- P6/mmm NdGa2(0001) on Fm-3m GeTe(110), fit 2: ML-r2SCAN+rVV10 (remark: this method failed a lab check) work of separation per unit area 2.17 J m-2